P-3m1 CaMg2As2(0001) on Cm B4C(010) was studied in ML-r²SCAN+rVV10 (remark: this method failed a lab check), where its interfacial work of separation equals 2.19 J m⁻². P4/nmm BiOF (001) grown on Amm2 La<sub>4</sub>O<sub>4</sub>Se<sub>3</sub> (100) was studied in ML-r²SCAN+rVV10 (remark: this method failed a lab check), where its interfacial work of separation equals 0.61 J m⁻². Within ML-r²SCAN+rVV10, P-3m1 NiTe<sub>2</sub> (0001) grown on Fm-3m Ni (111) (remark: this method failed a lab check) is found to have an interfacial work of separation of 2.05 J m⁻². Within ML-r²SCAN+rVV10, P-3m1 PtSe<sub>2</sub> (0001) grown on P4/mmm TiAl (110) (remark: this method failed a lab check) is found to have an interfacial work of separation of 1.57 J m⁻². Within ML-r²SCAN+rVV10, P6<sub>3</sub>22 Ni<sub>3</sub>N (0001) grown on Cmcm YSi (010) (remark: this method failed a lab check) is found to have an interfacial work of separation of 3.26 J m⁻². I4/mmm WSi<sub>2</sub> (001) grown on Pm-3n Nb<sub>3</sub>Au (100) was studied in ML-r²SCAN+rVV10 (remark: this method failed a lab check), where its interfacial work of separation equals 4.54 J m⁻². Within ML-r²SCAN+rVV10, F-43m GaP (110) grown on P4mm BaTiO<sub>3</sub> (110) (remark: this method failed a lab check) is found to have an interfacial work of separation of 1.25 J m⁻². Fm-3m Co<sub>2</sub>MnSi (110) grown on Ibam Ba<sub>2</sub>ZnAs<sub>2</sub> (010) was studied in ML-r²SCAN+rVV10 (remark: this method failed a lab check), where its interfacial work of separation equals 1.21 J m⁻². Pn-3m Ag<sub>2</sub>O (100) grown on R-3m Sr<sub>2</sub>NI (11-20), coincidence cell 2 was studied in ML-r²SCAN+rVV10 (remark: this method failed a lab check), where its interfacial work of separation equals 1.66 J m⁻². Within ML-r²SCAN+rVV10, C2/c CaAl<sub>4</sub>O<sub>7</sub> (100) grown on Fd-3m Si (110), coincidence cell 3 (remark: this method failed a lab check) is found to have an interfacial work of separation of 0.98 J m⁻². Within ML-r²SCAN+rVV10, Ia-3 Dy<sub>2</sub>O<sub>3</sub> (110) grown on Pnma GeS (001) (remark: this method failed a lab check) is found to have an interfacial work of separation of 1.03 J m⁻². I-42m Cu<sub>2</sub>CdSnTe<sub>4</sub> (001) grown on Fm-3m Mg<sub>2</sub>Ge (111) was studied in ML-r²SCAN+rVV10 (remark: this method failed a lab check), where its interfacial work of separation equals 0.84 J m⁻².